# Learned estimates of DFT results for real and hypothetical materials (not simulated directly)

When a cubic ScSb(100)/orthorhombic SrHfO3(001) stack, lattice match 3 is calculated with ML-r2SCAN+rVV10, the minimum interfacial distance is 2.01 Å.

We ran ML-r2SCAN+rVV10 on Pm-3m TmTl(111) on Fm-3m TaN(100), fit 2 and found that its minimum interfacial distance is 2.24 Å.

We ran ML-r2SCAN+rVV10 on a TiSi2(021) [Cmcm]/cubic NiAl(110) stack and found that its minimum interfacial distance is 2.21 Å.

We ran ML-r2SCAN+rVV10 on a cubic SrPd2(110)/SiO2(110) [I-42d] stack, lattice match 2 and found that its minimum interfacial distance is 2.21 Å.

When a ferroelectric orthorhombic ZrO2(110)/rhombohedral Ba3As2O8(01-12) stack, lattice match 2 is calculated with ML-r2SCAN+rVV10, the minimum interfacial distance is 2.14 Å.

We ran ML-r2SCAN+rVV10 on a body-centered tetragonal In(101)/tetragonal Nb3Si2(100) stack and found that its minimum interfacial distance is 2.73 Å.

When a hexagonal InN(11-20)/tetragonal CuGaSe2(110) stack is calculated with ML-r2SCAN+rVV10, the minimum interfacial distance is 1.84 Å.

We ran ML-r2SCAN+rVV10 on Cc Cu2GeS3(010) on Fm-3m Rb2Se(110), fit 2 and found that its minimum interfacial distance is 2.34 Å.

We ran ML-r2SCAN+rVV10 on a β-MoTe2(001)/fcc Au(110) stack, lattice match 4 and found that its minimum interfacial distance is 2.68 Å.

We ran ML-r2SCAN+rVV10 on Fm-3m HfN(100) on P4/mmm FeNi(001) and found that its minimum interfacial distance is 2.17 Å.

When an orthorhombic V2B3(010)/tetragonal TiH2(112) stack, lattice match 3 is calculated with ML-r2SCAN+rVV10, the minimum interfacial distance is 1.82 Å.

We ran ML-r2SCAN+rVV10 on a cubic YZn(110)/chalcopyrite ZnSnSb2(110) stack and found that its minimum interfacial distance is 2.63 Å.

When a C15 LuIr2(100)/hexagonal WC(10-10) stack is calculated with ML-r2SCAN+rVV10, the minimum interfacial distance is 2.02 Å.

We ran ML-r2SCAN+rVV10 on a rhombohedral LiPb(11-20)/orthorhombic Na2S5(011) stack, lattice match 2 and found that its minimum interfacial distance is 2.28 Å.

We ran ML-r2SCAN+rVV10 on Pm-3m CuAu3(111) on Fm-3m HfO2(110) and found that its minimum interfacial distance is 2.07 Å.

When a tetragonal Sr3Ti2O7(001)/cubic RbF(100) stack is calculated with ML-r2SCAN+rVV10, the minimum interfacial distance is 2.55 Å.